Rough figures, taken from calculations and perturbed at random

SiGe (F-43m), Pt migration by the interstitial mechanism, ordered zinc-blende, charge 0 by approximate r2SCAN → 3D migration barrier 0.54 eV
monoclinic ZrO2 (P21/c), N_O–Al_Zr pair by approximate HSE06 (remark: the host may rearrange around Al_Zr–N_O(0)) → (0/2-) transition level above the valence band 2.58 eV
beta-Ga2O3 (C2/m), Si_Ga–Fe_Ga pair by approximate HSE06 → (2+/+) double donor level above the valence band 0.12 eV
monoclinic HfO2, Sn_Hf–Lu_Hf pair by approximate HSE06 → complex binding energy for neutral pair from neutral constituents (isolated defects minus complex) 0.43 eV
2H-MoS2 (P63/mmc), Nb_Mo–Cl_S pair by approximate HSE06 → complex binding energy for neutral pair from neutral constituents (isolated defects minus complex) 1.02 eV
La2O3 (P-3m1), Co hopping between interstitial positions, hexagonal, charge state +1, unpaired electrons: 2 by approximate HSE06 → 2D migration barrier in the (0 0 1) plane 0.65 eV
BN (F-43m), F migration by the interstitial mechanism, zinc-blende, charge -1 by approximate r2SCAN (remark: r2SCAN's barrier changed by -0.42 eV from the smaller supercell to the larger, so it may not be converged in the cell's size) → 3D migration barrier 0.98 eV
GaN, Zn_Ga–Fe_Ga pair by approximate HSE06 → complex binding energy for neutral pair from neutral constituents (isolated defects minus complex) 0.57 eV